Properties predicted by machine learning for known or invented materials (not simulated directly).

We ran ML-DD-RSH-CAM with spin-orbit coupling on Zn3AlAsSe3 [Pmc2_1, #26] and found that its predicted bandgap is 2.7 eV.

We ran ML-HSE06 on CaZnCr4O8 [P21/m] and found that its predicted bandgap is 4.3 eV.

We ran ML-HSEsol on GaGe26Se27 [Fm-3m, #225] and found that its predicted bandgap is 0.0 eV.

We ran ML-HSE06 on KMgTlP3I7 [Pnma, #62] and found that its predicted bandgap is 2.7 eV.

We ran ML-HSE06 on KTlSc2Te4 [I422, #97] and found that its predicted bandgap is 1.4 eV.

We ran ML-HSE06 on Cs2BaZn4Tl4Ta8O32 [P-1, #2] and found that its predicted bandgap is 3.0 eV.

We ran ML-HSE06 on Ac3ThBi4 [C2/m, #12] and found that its predicted bandgap is 0.0 eV.

We ran ML-HSE06 on Na4SrY3Sc3B4O18 [P2_1/c, #14] and found that its predicted bandgap is 5.9 eV.

We ran ML-DD-r2SCANH on CaAl2Ge2Te8 [P-3c1, #165] and found that its predicted bandgap is 1.3 eV.

When Rb3GeH3S2 [I4cm] is calculated with ML-HSE06, the predicted bandgap is 4.0 eV.

We ran ML-HSE06 on Na2AgBiBr6 [R3, #146] and found that its predicted bandgap is 3.5 eV.

We ran ML-HSE06 on Rb2PrPS4 [P2/c, #13] (remark: 4f levels left out) and found that its predicted bandgap is 2.7 eV.